# Estimates from a network trained on simulations for materials that may not exist (not calculations)

AgMgPdF$_6$ (C2/c), for T = 300 K | ML-r2SCAN+U | κ$_{lat}$ (grain size 100 nm) 1.4 W/(m·K)
Pt$_2$GaGe (Pmmn) | ML-DFT (r2SCAN) | imaginary permittivity ε″ at 633 nm 13
Ba$_2$Co$_{17}$ (R-3m) | ML-DFT (r2SCAN) | unscreened plasma energy of the conduction electrons 3.2 eV
LuCo$_6$Ge$_6$ (P6/mmm) | ML-DFT (r2SCAN) | Im ε$_{inter}$ at ħω = 1.25 eV 29
Tm$_5$Ru$_2$O$_{12}$ (C2/m) | ML-DFT (r2SCAN) | elastic constant C$_{11}$ 308 GPa
YGe$_3$(111) surface (Pm-3m) | ML-DFT (r2SCAN) | mean in-plane tensile surface stress 1.4 N/m
Ba4In4Ru2O15 (P21) | ML-r2SCAN and HSE06 | highest thickness-shear piezoelectric coupling K² 1 %
MnZnF$_5$ (C2/c) | ML-r2SCAN+U shifted to the HSE06 gap | refractive index n (λ → ∞) 1.54
TiAg$_4$Cu (F-43m) | ML-DFT (r2SCAN) | paramagnetic Curie temperature θ$_p$ 37 K
Ca2Mn2C2Sb (C2/m) | ML-DFT (r2SCAN) | elastic constant C$_{66}$ 42 GPa
Na$_4$AlRh$_3$S$_8$ (R-3m) | ML-r2SCAN shifted to the HSE06 gap | direct absorption edge (α = 1 μm⁻¹) 2.5 eV
In$_3$Te$_2$S (Immm) | ML-DFT (r2SCAN) | ρ × λ (best axis) 14 ×10⁻¹⁶ Ω m²